Within ML-r2SCAN meta-GGA, IrKCl₂F₄ [No. 132] (remark: without LO-TO splitting) is found to have a highest phonon wavenumber at q = 0 (without LO–TO splitting) of 619 cm^-1. Within ML-r2SCAN meta-GGA, ErNi14Si [Pmmm] (remark: 4f levels left out) is found to have an estimated energy gap of 0.00 eV. Within ML-r2SCAN+U and HSE06, NiCu₂Co₂F₁₂ [No. 2] is found to have an ε(0) of 6.8. Cd₃Ta deposited on a-SiO₂ was studied in ML-r2SCAN meta-GGA (remark: a learned potential made the glass), where its unrelaxed W_sep equals 0.18 J/m^2. Within ML-r2SCAN with HSE06 band edges, a Sn dopant on a Ge site in GaIn₂Ba₃GeP₃ [No. 2] (optimal growth conditions for forming the defect) (remark: further charges may be stable) is found to have a defect formation energy with EF halfway between the VBM and CBM of 0.19 eV. Within ML-r2SCAN meta-GGA, Ta14Mn2Sn13W3 [P4/mmm] is found to have a shear elastic modulus of 68 GPa. Within ML-r2SCAN with HSE06 band edges, an Y-site vacancy in AlYO₃ [No. 146] (optimal growth conditions for forming the defect) (remark: further charges may be stable) is found to have a defect formation energy with EF halfway between the VBM and CBM of -0.40 eV. crystalline HfTi deposited on a-ZrO₂, with 7 O/nm² at the interface was studied in ML-r2SCAN meta-GGA (remark: a learned potential made the glass), where its unrelaxed W_sep equals 3.52 J/m^2. a film of V(111) [Im3̄m] on CuInS₂(110) [I4̄2d] was studied in ML-r2SCAN+rVV10 (remark: this method failed a lab check), where its work of separation equals 3.42 J/m^2. Within ML-DD-RSH-CAM, a F-site vacancy in ZnMgF₄ [No. 88] (remark: further charges may be stable) is found to have a (1+/0) defect level above the top of the valence band of 8.81 eV. glassy Al₀.₆₇Y₀.₃₃O₁.₅ was studied in ML-r2SCAN meta-GGA (remark: a learned potential made the glass), where its ΔE_form equals -3.35 eV atom⁻¹. Within ML-HSE06 hybrid DFT, Sb₇O₁₃N₃ [No. 160] is found to have an estimated energy gap of 3.20 eV. The (101̄1) facet of Zn₂Y₇Dy₇Na₂ [No. 160] was studied in ML-r2SCAN+rVV10, where its γ_surf equals 1.00 J/m^2. the Na₂S(110) [Fm3̄m]/Pr₂O₂S(0001) [P3̄m1] interface was studied in ML-r2SCAN+rVV10 with HSE06 band edges (remark: 4f levels left out), where its VBO (Na₂S − Pr₂O₂S) equals 0.00 eV. Within ML-r2SCAN+rVV10, K3Na2AgF6 [P-3m1] is found to have a shear elastic modulus of 20.2 GPa. Within ML-r2SCAN meta-GGA, the (301) facet of NiErB [No. 62] is found to have a WF of 3.38 eV. Within ML-r2SCAN+rVV10, glassy GeO₂-TeO₂-SiO₂-La₂O₃ (29 mol% TeO₂, 21.8 mol% SiO₂ and 3.6 mol% La₂O₃, balance GeO₂) (remark: a learned potential made the glass) is found to have a Young modulus of 54 GPa. Te₃SeO₈ [No. 2] was studied in ML-r2SCAN+rVV10, where its average electron effective mass equals 1.40 m_0. Within ML-r2SCAN meta-GGA, Ba3ZrO5 [P-43m] is found to have an ε(0) of 17.8. the In₀.₁₈₇₅Ga₀.₈₁₂₅As–ZnSe heterointerface, (001) orientation, at the in-plane lattice constant of AlAs₀.₉₃₇₅P₀.₀₆₂₅ was studied in ML-HSE06 + spin-orbit coupling (remark: this method failed a lab check), where its VBO (In₀.₁₈₇₅Ga₀.₈₁₂₅As − ZnSe) equals 0.98 eV. crystalline Hf₃NbC₄ deposited on a-ZrO₂ was studied in ML-r2SCAN meta-GGA (remark: a learned potential made the glass; this method failed a lab check), where its effective work function (EWF) equals 4.08 eV. 1L arsenene on a VTe₂ electrode was studied in ML-r2SCAN+rVV10, where its unrelaxed work of adhesion equals 0.26 J/m^2. Within ML-r2SCAN meta-GGA, the RhSb–ZnTe(001) interface is found to have an interfacial energy γ of 0.91 J/m^2. CdTlCs₂F₆ [No. 225] was studied in ML-r2SCAN meta-GGA, where its E_form equals -2.54 eV atom⁻¹.